Neural-network predictions for real and hypothetical materials (not simulated directly).

With ML-r²SCAN shifted to the HSE06 gap, we obtain for MoSnMgO6 in P321, no. 150 an ordinary index n_o at 589 nm (E ⊥ c) of 2.36.
With ML-r²SCAN+rVV10 and r²SCAN, we obtain for BiVSiO6 in Pc a Frohlich coupling strength for holes of 4.7.